A fitted model's guesses for real and hypothetical materials (not simulated directly):

1. NbS2/1L-MoS2: ML-r2SCAN+rVV10 unrelaxed work of adhesion 0.3 J/m²
2. ZrSiSe/1L-GeSe: ML-r2SCAN+rVV10 unrelaxed work of adhesion 0.3 J/m²
3. Ag(110)/1L-SnSe: ML-r2SCAN+rVV10 unrelaxed work of adhesion 0.9 J/m²
4. Al(100)/1L-SnS2: ML-r2SCAN+rVV10 unrelaxed work of adhesion 7.5 J/m²
5. As(0001)/1L-ZrS2: ML-r2SCAN+rVV10 unrelaxed work of adhesion 0.3 J/m²
6. HfN(100)/1L-Bi2Te3: ML-r2SCAN+rVV10 unrelaxed work of adhesion 1.4 J/m²
7. ZrTe2/1L-ZrNCl: ML-r2SCAN+rVV10 unrelaxed work of adhesion 0.2 J/m²
8. monolayer MoSi2N4 on TiS2: ML-r2SCAN+rVV10 unrelaxed work of adhesion 0.3 J/m²
9. W(100)/1L-ZrS3: ML-r2SCAN+rVV10 unrelaxed work of adhesion 5.9 J/m²
10. Re(0001)/1L-PtSe2: ML-r2SCAN+rVV10 unrelaxed work of adhesion 1.7 J/m²
11. monolayer GaS on ZrC(100): ML-r2SCAN+rVV10 unrelaxed work of adhesion 0.5 J/m²
12. Ru(11-20)/1L-SnS2: ML-r2SCAN+rVV10 unrelaxed work of adhesion 7.4 J/m²
13. Ti2CCl2/1L-PdSe2: ML-r2SCAN+rVV10 unrelaxed work of adhesion 0.2 J/m²
14. Ag(110)/1L-MoSe2: ML-r2SCAN+rVV10 unrelaxed work of adhesion 0.8 J/m²
15. monolayer arsenene on Zn(10-10): ML-r2SCAN+rVV10 unrelaxed work of adhesion 0.4 J/m²
16. monolayer MoTe2 on IrTe2: ML-r2SCAN+rVV10 unrelaxed work of adhesion 0.4 J/m²
17. WSi2(110)/1L-PtS2: ML-r2SCAN+rVV10 unrelaxed work of adhesion 1.4 J/m²
18. Pb(110)/1L-MoSSe (Se side down): ML-r2SCAN+rVV10 unrelaxed work of adhesion 0.4 J/m²
19. Sn(101)/1L-PtS2: ML-r2SCAN+rVV10 unrelaxed work of adhesion 0.5 J/m²
20. Fe(100)/1L-Bi2Te3: ML-r2SCAN+rVV10 unrelaxed work of adhesion 2.6 J/m²
21. Sn(100)/1L-GaSe: ML-r2SCAN+rVV10 unrelaxed work of adhesion 0.3 J/m²
22. monolayer SnSe on Os(0001): ML-r2SCAN+rVV10 unrelaxed work of adhesion 2.5 J/m²
23. CoSi2(110)/1L-WSe2: ML-r2SCAN+rVV10 unrelaxed work of adhesion 0.5 J/m²
24. TiN(100)/1L-α-In2Se3 (tetrahedral In down): ML-r2SCAN+rVV10 unrelaxed work of adhesion 0.6 J/m²